Surrogate-model predictions

compound & theory & remark & result \\
\hline
tetragonal Hf2Ge (101) grown on hexagonal Cr2AlC (10-10) & surrogate r²SCAN+rVV10 & - & work per unit area to separate the interface into two free surfaces 2.62 J/m2 \\
hexagonal Co (10-10) grown on tetragonal Sr4P2O (101) & surrogate r²SCAN+rVV10 & this method failed a lab check: work of separation & work per unit area to separate the interface into two free surfaces 1.79 J/m2 \\
Pd (111) on a Pd2Si (0001) (Fe2P type) substrate & surrogate r²SCAN+rVV10 & this method has passed no lab check, and failed one on pairs that react & reversible work per unit area to separate the interface into two free surfaces 3.34 J/m2 \\
tetragonal Ni3P (110) grown on hexagonal BN (0001) & surrogate r²SCAN+rVV10 & this method failed a lab check: work of separation & work per unit area to separate the interface into two free surfaces 0.37 J/m2 \\
cubic YPd3 (110) grown on cubic MgRh2O4 (110) & surrogate r²SCAN+rVV10 & this method failed a lab check: work of separation & work per unit area to separate the interface into two free surfaces 3.84 J/m2 \\
hexagonal BaAgP (0001) grown on hexagonal BN (0001) & surrogate r²SCAN+rVV10 & - & work per unit area to separate the interface into two free surfaces 0.36 J/m2 \\
Fm-3m Ag(110) on Cmcm NiB(111) & surrogate r²SCAN+rVV10 & - & work per unit area to separate the interface into two free surfaces 2.16 J/m2 \\
orthorhombic Mo2C (010) grown on α-V3S (101) & surrogate r²SCAN+rVV10 & - & work per unit area to separate the interface into two free surfaces 4.9 J/m2 \\
CsCl-type HoHg (100) grown on monoclinic TaON (100) & surrogate r²SCAN+rVV10 & this method failed a lab check: work of separation & work per unit area to separate the interface into two free surfaces 3.15 J/m2 \\
cubic BaNbO3 (100) grown on tetragonal Zr3Te (110) & surrogate r²SCAN+rVV10 & - & work per unit area to separate the interface into two free surfaces 3.01 J/m2 \\
tetragonal CuAu (110) grown on hexagonal Nb5N6 (10-12) & surrogate r²SCAN+rVV10 & - & work per unit area to separate the interface into two free surfaces 2.07 J/m2 \\
tetragonal CoGa3 (100) grown on cubic KCl (110) & surrogate r²SCAN+rVV10 & this method failed a lab check: work of separation & work per unit area to separate the interface into two free surfaces 0.51 J/m2 \\